{"formula": "tetragonal Pd8Ag2Fe5Al5", "sg": "P4/nmm, tetragonal", "xc": "ML-r²SCAN", "Poisson's ratio": 0.358}
{"formula": "orthorhombic Ag3PS4", "sg": "Pmn2_1, orthorhombic", "xc": "ML-r²SCAN", "average phonon frequency [cm-1]": 198}
{"formula": "rhombohedral HfP3", "sg": "R-3m, rhombohedral", "xc": "ML-r²SCAN", "phonon free energy at 1000 K [meV/atom]": -302}
{"formula": "triclinic ZrTaMnO6", "sg": "P-1, triclinic", "xc": "ML-r2SCAN+U and HSE06", "optical birefringence": 0.211}